Surrogate-model predictions

estimated r2SCAN+rVV10 run on I41/amd WB(001) on Cmcm YGe3(010) finished: work of separation W_sep = 2.9 J/m^2
estimated r2SCAN+rVV10 run on hexagonal NbGe2 (10-10)/tetragonal Zr2Ni (211) interface finished: work of separation W_sep = 3.8 J/m^2
estimated r2SCAN+rVV10 run on Au (111) on a CaTiO3 (001) substrate (remark: this method failed a lab check: a work of adhesion's change between two substrates) finished: work of separation W_sep = 0.7 J/m^2
estimated r2SCAN+rVV10 run on tetragonal Hf3Si2 (100)/orthorhombic CuSe2 (010) interface finished: work of separation W_sep = 3.7 J/m^2
estimated r2SCAN+rVV10 run on I4/mmm In(001) on Fddd RuGa2(001) (remark: this method failed a lab check: work of separation) finished: work of separation W_sep = 2 J/m^2
estimated r2SCAN+rVV10 run on rhombohedral RbLaSe2 (0001)/cubic InAs (111)A interface finished: work of separation W_sep = 0.2 J/m^2
estimated r2SCAN+rVV10 run on P6/mmm VB2(10-12) on Pm-3m CsPbBr3(100) (remark: this method failed a lab check: work of separation) finished: work of separation W_sep = 1.5 J/m^2
estimated r2SCAN+rVV10 run on tetragonal Mo5Si3 (100)/cubic Pt (111) interface finished: work of separation W_sep = 4.9 J/m^2
estimated r2SCAN+rVV10 run on orthorhombic Zr2Se (110)/TiSi2 (010) (Cmcm) interface finished: work of separation W_sep = 3.7 J/m^2
estimated r2SCAN+rVV10 run on La (111) on a K-terminated KMgF3 (001) substrate (remark: this method failed a lab check: a work of adhesion's change between two substrates) finished: work of separation W_sep = 0.5 J/m^2
estimated r2SCAN+rVV10 run on cubic CdSe (110)/cubic Cs2PtCl6 (110) interface finished: work of separation W_sep = 0.2 J/m^2
estimated r2SCAN+rVV10 run on tetragonal CaHBr (001)/hexagonal Si3N4 (10-10) interface finished: work of separation W_sep = 0.3 J/m^2
estimated r2SCAN+rVV10 run on rhombohedral PtTe (0001)/hexagonal Ti3AlC2 (0001) interface finished: work of separation W_sep = 2.7 J/m^2
estimated r2SCAN+rVV10 run on cubic Ag (100)/orthorhombic Ag2BaSnSe4 (010) interface (remark: this method failed a lab check: work of separation) finished: work of separation W_sep = 0.9 J/m^2
estimated r2SCAN+rVV10 run on Pm-3m VTc(100) on Fm-3m GeTe(110) (remark: this method failed a lab check: work of separation) finished: work of separation W_sep = 3.2 J/m^2
estimated r2SCAN+rVV10 run on P-3m1 ZrS2(0001) on P42/nmc HfO2(101) finished: work of separation W_sep = 0.5 J/m^2